Surrogate-model predictions

Formula, Symmetry, System, Functional, Remark, Result
4H-SiC, -, one N atom in place of a host Si atom as a nearest neighbour of one Cl atom in place of a host C atom, estimated HSE06, shallow levels aren't counted, ε(+1/0) above the valence band maximum 2.57 eV
m-HfO2, -, complex of substitutional Li on the Hf site and one Cr atom in an interstitial position at nearest-neighbour separation, ML-HSE06, -, complex binding energy for total charge +3 2.74 eV
monoclinic ZrO2, -, 1NN complex of the Cl_O substitutional defect with a single Nb atom replacing Zr, estimated HSE06, -, binding energy associated with Cl_O(+1) + Nb_Zr(0) → Cl_O–Nb_Zr(+1) 0.29 eV
Si3N4, -, "Sb in interstitial configuration in the +3 charge state, β-phase", estimated r2SCAN, -, hopping barrier for long-range diffusion 0.35 eV
α-quartz SiO2, -, complex of a Li atom occupying a Si site and a Zn atom occupying a Si site, estimated HSE06, -, binding energy of the complex formed via Li_Si(+1) + Zn_Si(0) → Li_Si–Zn_Si(+1) 2.82 eV
2H-AlN, -, complex of gallium in place of one aluminum atom and interstitial potassium, estimated HSE06, shallow levels aren't counted, +1/-1 thermodynamic level (from VBM) 5.2 eV
wurtzite GaN, -, nearest-neighbor pair of nitrogen substituting for gallium and chlorine substituting for nitrogen, ML-predicted HSE06, shallow levels aren't counted, transition level above valence band (+2/+1) 1.4 eV
diamond (C), -, complex of one N atom in place of a host C atom and a single Pd atom replacing C at nearest-neighbour separation, ML-HSE06, shallow levels aren't counted, 0/-1 ionization level above the VBM 3.04 eV
zinc-blende ZnSe, -, complex of Cl at a Se site and a Ta_Zn substitution, ML-HSE06, shallow levels aren't counted, "+1/0 level, VBM-referenced 1.81 eV"
HfZrO4, Pc, "Ga_Hf-P_Zr pair, an ordered alloy", ML-predicted HSE06, shallow levels aren't counted, 0/-2 ionization level above the VBM 4.49 eV
Si-I, -, Bi_Si-Mn_i pair, estimated HSE06, shallow levels aren't counted, +2/+1 ionization level above the VBM 0.63 eV
bixbyite In2O3, -, nearest-neighbor pair of silicon at an indium site and a sulfur atom occupying an oxygen site, ML-HSE06, -, binding energy with the Fermi level at mid-gap 0.49 eV
TiO2, I41/amd, "+2 state of the Ni_Ti-V_Ti pair, anatase", surrogate r2SCAN, -, migration barrier 2.4 eV
monoclinic Ga2O3, -, S on the O site paired with an O atom at an interstitial site, ML-estimated HSE06, shallow levels aren't counted, energy of the +4/+2 transition above the valence band top 1.24 eV
α-Al2O3, -, interstitial Bi in the +1 charge state, ML-predicted r2SCAN, -, migration energy 1.8 eV
GeO2, -, "N_i, q = +3, rutile", ML-r2SCAN, -, migration barrier 1.27 eV